## Ni$_2$Fe$_3$GaO$_8$ (P$\bar{1}$, No. 2)
ML-r2SCAN results
ε$_{elec}$ from r2SCAN: 5.73

## Y$_2$Te$_3$ (Fddd, No. 70), O$_{Te}$
ML-DD-RSH-CAM results
remark: further charges may be stable
(0/−1) charge transition level above the VBM: 1.61 eV

## CdRb$_2$P$_2$S$_6$ (P2$_1$/c, No. 14), Ge$_{P}$
ML-DD-RSH-CAM results
remark: further charges may be stable
(+1/0) charge transition level above the VBM: 1.22 eV

## Ga$_2$Ni$_6$Tb$_3$ (Im$\bar{3}$m, No. 229)
ML-r2SCAN results
ρ(300 K): 113 micro-ohm cm

## SnZr$_2$Li$_2$C$_9$ (C2/c, No. 15)
ML-r2SCAN results
ρ(300 K): 20.3 micro-ohm cm

## monolayer WSi2N4 on Nb(110)
ML-r2SCAN+rVV10 with HSE06 band edges results
remark: this method failed a lab check
n-type Schottky barrier height: 0.53 eV

## Cu$_3$Au(111)–1L-BiOBr interface
ML-r2SCAN+rVV10 with HSE06 band edges results
remark: this method failed a lab check
n-type Schottky barrier height: -0.33 eV

## silicon(001)/AuGa$_2$ interface, with W segregated at the interface
ML-r2SCAN with HSE06 band edges results
remark: this method failed a lab check
n-type Schottky barrier height: 0.59 eV

## Ga$_6$NbSc$_5$(001) surface (C2/m, No. 12)
ML-r2SCAN results
WF: 3.76 eV

## Al$_3$BiO$_6$ (P2$_1$/m, No. 11), O$_{i}$, at the chemical potential limit most favorable to the defect
ML-r2SCAN with HSE06 band edges results
remark: further charges may be stable
defect formation enthalpy with the Fermi energy at midgap: 2.15 eV

## amorphous P74N16C10 at 2.244 g/cm³
ML-r2SCAN+rVV10 results
remark: a learned potential made the glass
Young's modulus of elasticity: 88 GPa

## LaOF (P6$_3$/mcm, No. 193)
ML-r2SCAN results
high-frequency relative permittivity: 3.48

## VFeMg$_{14}$O$_{16}$(101) surface (P4/mmm, No. 123), from the bulk band edges
ML-r2SCAN+U results
IP: 3.03 eV

## Ir$_2$Cu$_{10}$GaZnMg$_8$ (Imm2, No. 44)
ML-LDA results
E$_{form}$: -0.17 eV per atom

## NbV on top of a-Al$_2$O$_3$, interfacial oxygen 7 nm⁻²
ML-r2SCAN results
remark: a learned potential made the glass
ideal work of separation with unrelaxed surfaces: 1.96 J/m2

## CuYO$_3$ (R$\bar{3}$c, No. 167)
ML-r2SCAN+U+rVV10 results
bulk modulus B$_0$: 189 GPa